Estimated by a model fitted to DFT

monoclinic hafnia, Mn-O pair (Mn_i–O_i) by estimated hybrid DFT (HSE06) (remark: shallow levels aren't counted) -> ε(−2/−1) − E_v 4.1 eV